Rough figures, taken from calculations and perturbed at random

Compound; Symmetry; System; Method; Remark; Result
alpha-Al2O3; R-3c; C on O's site next to F on O's site; approximate HSE06; -; binding energy (positive if they attract) (C_O(+1) + F_O(+1) → C_O–F_O(+2)) -0.32 eV
o-hafnia; Pca21, #29; scandium–aluminum complex (ScHf–AlHf); approximate HSE06; the host may rearrange around Al_Hf–Sc_Hf(0); binding energy (positive if they attract) (Al_Hf(0) + Sc_Hf(0) → Al_Hf–Sc_Hf(0)) 1.44 eV
diamond cubic Si; Fd-3m; N on Si's site next to interstitial F; approximate HSE06; -; binding energy (positive if they attract) (Fermi level at the valence band's top) 1.05 eV
wurtzite gallium(III) nitride; -; carbon–arsenic complex (CGa–AsN); approximate HSE06; "As_N–C_Ga(+1) can rearrange into a lower defect; As_N–C_Ga can rearrange into a lower defect"; binding energy (positive if they attract) (As_N(0) + C_Ga(+1) → As_N–C_Ga(+1)) 1.85 eV